formula & theory & Gibbs energy of GB segregation [eV] \\
\hline
calcium in rhodium at 400 K & ML-r2SCAN meta-GGA & -1.28 \\